Approximate values from a learned model for possibly hypothetical materials (not simulated directly).

With ML-DFT-r2SCAN, we obtain for monoclinic Cu2V3W5 (P21/m, #11) a modulus of elasticity of 255 GPa. With ML-DFT-r2SCAN, we obtain for tetragonal ordered W0.5Mo0.5Al (P4/mmm, #123) a modulus of elasticity of 221 GPa. Calculations on cubic AsHf3Os2Re (Fd-3m, #227) with ML-DFT-r2SCAN yield a modulus of elasticity of 239 GPa. With ML-DFT-r2SCAN, we obtain for hexagonal Ba2Hf5N10Th3 (P63mc, #186) a modulus of elasticity of 273 GPa. Calculations on trigonal Ag9Cu2IrPd5Si3 (P3m1, #156) with ML-DFT-r2SCAN yield a modulus of elasticity of 103 GPa. With ML-DFT-r2SCAN, we obtain for monoclinic F16Pd3SrTl2 (Pm, #6) a modulus of elasticity of 34.2 GPa. Calculations on trigonal Co9Cu3Pd16 (P-3m1, #164) with ML-DFT-r2SCAN yield a modulus of elasticity of 180 GPa. With ML-r²SCAN+U, we obtain for Bi2Mn13Al4Mg2O28 (C2/m) a modulus of elasticity of 166 GPa.